Estimated by a model fitted to DFT

- diamond-cubic Ge, substitutional Al dopant complexed with Na in an interstitial position: ML-estimated HSE06 binding energy E<sub>b</sub> for (Al<sub>Ge</sub>-Na<sub>i</sub>)<sup>0</sup> from Al<sub>Ge</sub><sup>-</sup> + Na<sub>i</sub><sup>+</sup> (positive if bound) 0.38 eV
- ordered Hf<sub>0.5</sub>Zr<sub>0.5</sub>O<sub>2</sub> (space group Pc), Ag at the Hf position complexed with Mg at the Hf position, an ordered alloy: ML-HSE06 (remark: shallow levels aren't counted) donor level (+/0) below E<sub>c</sub> 5 eV